Surrogate-model predictions

F on Te's site next to P on Zn's site in zinc-blende ZnTe was studied in estimated HSE06 (remark: shallow levels aren't counted), where its (+2/0) level measured from the valence band maximum equals 0.81 eV. Within ML-HSE06, the P_O-Ti_In pair in bixbyite In2O3 (Ia-3) (remark: shallow levels aren't counted) is found to have a (+2/0) level measured from the valence band maximum of 1.88 eV. Within estimated HSE06, a single O vacancy next to a vacant O site in rock-salt MgO (remark: shallow levels aren't counted) is found to have a ε(+1/0) − E_V of 3.91 eV. Within surrogate HSE06, In on Ga's site next to K on Ga's site in wurtzite GaN (remark: shallow levels aren't counted) is found to have a ε(0/-1) above the valence band maximum of 1.13 eV. Within surrogate HSE06, a complex of interstitial F and substitutional As on the O site at nearest-neighbour separation in β-Ga2O3 (C2/m) (remark: shallow levels aren't counted) is found to have a (+2/0) level measured from the valence band maximum of 2.08 eV. Within ML-predicted HSE06, a complex of antimony on the silicon site and a chromium atom at an interstitial site in diamond cubic Si (Fd-3m) (remark: shallow levels aren't counted) is found to have a thermodynamic +2/+1 level above the valence band of 0.7 eV. Within surrogate HSE06, a vacant Be site and Nb at a site normally held by Be side by side in wurtzite BeO (remark: shallow levels aren't counted) is found to have a thermodynamic charge transition level (+1/0) from the valence band of 3.64 eV. Within ML-predicted HSE06, the Ta_Ca substitutional defect in the first coordination shell of a single As atom replacing Ca in fluorite CaF2 (remark: shallow levels aren't counted) is found to have a E(-3/-4) − E_VBM of 9.02 eV. Within ML-predicted HSE06, the 1NN complex of Fe on the Al sublattice with Hf on the Al sublattice in α-Al2O3 (R-3c) (remark: shallow levels aren't counted) is found to have a thermodynamic -2/-3 level above the valence band of 7.88 eV. Within ML-estimated HSE06, a complex of oxygen on the selenium site and a manganese interstitial in bulk 2H-WSe2 (remark: shallow levels aren't counted) is found to have a transition level above valence band (+1/0) of 1.22 eV. Within ML-predicted HSE06, a nearest-neighbor pair of an extra, interstitial chlorine atom and silicon substituting for aluminum in zinc-blende AlAs (remark: shallow levels aren't counted) is found to have a position of the +2/0 level above the VBM of 0.8 eV. Within ML-HSE06, the Bi_Si-Ni_i complex in zinc-blende SiGe (an ordered alloy) (remark: shallow levels aren't counted) is found to have a ε(+1/-1) referenced to the valence band edge of 0.96 eV. A nearest-neighbor pair of a H_i interstitial and C on the Ge site in rutile GeO2 was studied in ML-predicted HSE06 (remark: shallow levels aren't counted), where its thermodynamic +1/-1 level above the valence band equals 3.57 eV. A complex of a single H interstitial and a single O atom replacing La at nearest-neighbour separation in hexagonal La2O3 was studied in ML-predicted HSE06 (remark: shallow levels aren't counted), where its ε(+4/+3) above the valence band maximum equals 0.64 eV. Within ML-estimated HSE06, Cd at a site normally held by Cu adjacent to the Be interstitial in cuprite (Cu2O) (remark: shallow levels aren't counted) is found to have a transition level for +2/+1 relative to the VBM of 0.46 eV. A complex of an interstitial Li atom and one P atom in place of a host O atom at nearest-neighbour separation in wurtzite ZnO was studied in ML-estimated HSE06 (remark: shallow levels aren't counted), where its +4/+2 level relative to the VBM equals 0.03 eV. Within ML-predicted HSE06, a vacancy of O next to a vacancy of O in ceria (CeO2) (remark: shallow levels aren't counted) is found to have a thermodynamic charge transition level (+1/0) from the valence band of 3.03 eV. Within ML-predicted HSE06, the C_Sr-Mn_i pair in tetragonal SrTiO3 (remark: shallow levels aren't counted) is found to have a transition level above valence band (+4/+3) of 1.91 eV. Within ML-estimated HSE06, a complex of the In-on-Si substitution and the P_Si substitutional defect at nearest-neighbour separation in HfSiO4 (I41/amd) (remark: shallow levels aren't counted) is found to have a -2/-4 charge-state transition energy above the VBM of 6.76 eV. Within surrogate HSE06, the F_O-P_Hf pair in monoclinic HfO2 (P21/c) (remark: shallow levels aren't counted) is found to have a transition level above valence band (0/-2) of 4.76 eV. A single Cu atom replacing Si paired with a single Fe interstitial at nearest-neighbour distance in α-quartz SiO2 was studied in ML-estimated HSE06 (remark: shallow levels aren't counted), where its transition level above valence band (+1/0) equals 2.15 eV. Within estimated HSE06, an iron interstitial beside a Ge_Mo substitution in bulk 2H-MoS2 (remark: shallow levels aren't counted) is found to have a transition level above valence band (+1/0) of 0.08 eV. B on Ti's site next to O on Ti's site in anatase TiO2 was studied in surrogate HSE06 (remark: shallow levels aren't counted), where its location of ε(0/-1) above the valence band edge equals 1.66 eV. A nearest-neighbor pair of S in place of one Si atom and P replacing a Si atom in 4H-SiC was studied in ML-HSE06 (remark: shallow levels aren't counted), where its position of the +3/+2 level above the VBM equals 1.23 eV. La at a Si site paired with a Sc_Si substitution in beta-Si3N4 was studied in estimated HSE06 (remark: shallow levels aren't counted), where its transition level for +1/0 relative to the VBM equals 0.4 eV. Within ML-HSE06, a complex of a single Ga atom replacing Zn and a single Te atom replacing O at nearest-neighbour separation in InGaZnO4 (P2/m) (an ordered alloy) (remark: shallow levels aren't counted) is found to have a transition level for +3/+1 relative to the VBM of 0.66 eV. Within ML-HSE06, the nearest-neighbour pair of an empty Ge lattice site and substitutional K on the Ge site in germanium (remark: shallow levels aren't counted) is found to have a ε(-1/-2) − E_V of 0.62 eV. Fe at an interstitial site adjacent to the Ga-on-Al substitution in wurtzite AlN was studied in surrogate HSE06 (remark: shallow levels aren't counted), where its transition level for +1/0 relative to the VBM equals 3.4 eV. A complex of an interstitial K atom and a single Mg atom replacing C at nearest-neighbour separation in diamond was studied in ML-predicted HSE06 (remark: shallow levels aren't counted), where its transition level above valence band (0/-1) equals 2.42 eV. The nearest-neighbour configuration of the B_Sn substitutional defect and La occupying one Sn site in alpha-SnO (P4/nmm) was studied in ML-HSE06 (remark: shallow levels aren't counted), where its +2/0 thermodynamic level (from VBM) equals 0.15 eV.